Surrogate-model predictions

## baddeleyite-type hafnia, complex formed by Ni at an interstitial site and vanadium at an interstitial site
ML-HSE06 results
binding energy E<sub>b</sub> for Ni<sub>i</sub><sup>•</sup> + vanadium<sub>i</sub><sup>•</sup> -> (Ni<sub>i</sub>–vanadium<sub>i</sub>)<sup>••</sup> (energy released on pairing): 0.26 eV

## monoclinic ZrO2 (space group P21/c), Mg on Zr's site next to a vacancy of Zr
estimated HSE06 results
binding energy E<sub>b</sub> for n-type limit, E<sub>F</sub> = E<sub>c</sub> (energy released on pairing): -1.08 eV

## α-gallium nitride, complex formed by a substitutional S impurity at the N site and Be at an interstitial site
estimated HSE06 results
binding energy E<sub>b</sub> for neutral pair from neutral constituents (energy released on pairing): -0.38 eV

## zinc-blende silicon carbide, complex formed by a substitutional Al impurity at the Si site and a substitutional Re impurity at the C site
ML-predicted HSE06 results
binding energy E<sub>b</sub> for p-type limit, E<sub>F</sub> = E<sub>v</sub> (energy released on pairing): 1.79 eV

## diamond cubic Si (space group Fd-3m), Ag on Si's site next to Pt on Si's site
estimated HSE06 results
binding energy E<sub>b</sub> for neutral pair from neutral constituents (energy released on pairing): 1.54 eV

## α-Al2O3 (space group R-3c), C on O's site next to I on O's site
ML-predicted HSE06 results
binding energy E<sub>b</sub> for C<sub>O</sub><sup>•••</sup> + I<sub>O</sub><sup>•</sup> -> (C<sub>O</sub>–I<sub>O</sub>)<sup>••••</sup> (energy released on pairing): 0.1 eV